# Learned estimates of DFT results

[ML-HSE06+SOC] AlN/In0.3125Al0.6875N on In0.3125Al0.6875N(10−10) (remark: this method failed a lab check): valence band offset (AlN relative to In0.3125Al0.6875N) = -0.41 eV
[ML-HSE06+SOC] Mg0.125Cd0.1875Zn0.6875O/InAlN (In fraction 0.0625) heterostructure, strained to ZnO (0001) (remark: this method failed a lab check): valence band offset (Mg0.125Cd0.1875Zn0.6875O relative to In0.0625Al0.9375N) = 0.47 eV
[ML-HSE06+SOC] In0.5Ga0.5P/In0.8125Al0.1875P on GaAs(001) (remark: this method failed a lab check): valence band offset (In0.5Ga0.5P relative to In0.8125Al0.1875P) = -0.02 eV
[ML-HSE06+SOC] GaAs/ZnSeTe (Te fraction 0.625) heterostructure, strained to GaAs (001) (remark: this method failed a lab check): valence band offset (GaAs relative to ZnSe0.375Te0.625) = -0.01 eV
[ML-HSE06+SOC] Sn/AlP heterostructure, strained to GaAs (001) (remark: this method failed a lab check): valence band offset (Sn relative to AlP) = 1.58 eV
[ML-HSE06+SOC] Hg0.6875Cd0.3125S0.0625Se0.9375/InGaAs (In fraction 0.875) heterostructure, strained to CdSe0.6875Te0.3125 (001) (remark: this method failed a lab check): valence band offset (Hg0.6875Cd0.3125S0.0625Se0.9375 relative to In0.875Ga0.125As) = -0.29 eV
[ML-HSE06+SOC] Si0.15625Ge0.84375/Si0.46875Ge0.53125 on GaAs(110) (remark: this method failed a lab check): valence band offset (Si0.15625Ge0.84375 relative to Si0.46875Ge0.53125) = 0.20 eV
[ML-HSE06+SOC] Al0.1875Ga0.8125P0.5625Sb0.4375/In0.5625Al0.0625Ga0.375As heterostructure, strained to InP (001) (remark: this method failed a lab check): valence band offset (Al0.1875Ga0.8125P0.5625Sb0.4375 relative to In0.5625Al0.0625Ga0.375As) = 0.24 eV